However they are worded, all statements below give machine-learned estimates of the named method's results, not calculations or measurements. Some random noise has been added.

The estimated r2SCAN data give the segregation energy (final minus initial energy as the dopant leaves the semiconductor interior for the best interface site) for interstitial F at the Si(001) face beneath a layer of ZrGe2 (remark: an idealized interface) as -2.1 eV.
Note that the estimated HSE06 binding energy (cost of moving the two defects far apart, all species neutral) for the Zn_i defect paired with a substitutional Se atom at nearest-neighbour distance in germanium is about 1.6 eV.
The complex binding energy (sum of the two neutral formation energies minus that of the neutral pair) that estimated HSE06 assigns to S occupying one O site as a nearest neighbour of the Ti monovacancy in anatase TiO2 is 3.75 eV.
Within the estimated HSE06 approximation, the neutral-state binding energy for B at a site normally held by Ge directly beside an extra Ag atom between lattice sites in Ge (Fd-3m) takes the value about 0.74 eV.
Estimated r2SCAN interfacial segregation energy for a single Zr interstitial where amorphous Al0.6Nd0.4O1.5 meets Si(001) (remark: an idealized interface; a learned potential made the glass): -0.8 eV.
Based on estimated HSE06, the binding energy (neutral pair relative to its separate neutral parts, positive if bound) for a complex of one Ni atom in place of a host Ga atom and a single Ag interstitial at nearest-neighbour separation in GaN (P63mc) is estimated at 3.1 eV.
For one Mg atom in place of a host Si atom at the junction of Ti3Au (relaxed from COD 1510314) and Si(001) (remark: an idealized interface), the estimated r2SCAN interface segregation energy (lowest-energy interface site minus semiconductor bulk site) is about -3.0 eV.
Method: estimated r2SCAN+rVV10; property: relaxed film-substrate work of separation; structure: Zn(0001)/Ti-ended Ti2AlC(0001) (211 MAX structure) with Cl at an areal density of 7.1 nm^-2 between film and substrate (remark: this method has passed no lab check, and failed one on pairs that react); value: 0.3 J/m2.
For reference, the estimated r2SCAN dopant segregation energy (positive if the dopant prefers the semiconductor interior to every interface site) for the B interstitial at the Ge(001) face beneath a layer of amorphous Al0.8Y0.2O1.5 (remark: an idealized interface; a learned potential made the glass) is about -2.2 eV.
The estimated HSE06 prediction for the pair binding strength (energy by which the neutral pair lies below its separate neutral constituents) of the La-on-Si substitution with the Br-on-Ge substitution as its nearest neighbour in SiGe is 3.5 eV.
Note that the estimated HSE06 binding energy (drop in energy from two distant neutral defects to one neutral pair) for Ta substituting for Si and the Pt_Si substitutional defect on neighbouring sites in SiGe is 2.0 eV.
